Pb(110)/WSi2N4 monolayer contact / ML-r2SCAN+rVV10 with HSE06 band edges (remark: this method failed a lab check) / electron Schottky barrier 0.63 eV